crystal	space group	functional	ion-clamped dielectric constant
RbCa23BiZr3O32	Fmm2, orthorhombic	ML-r2SCANh	3.4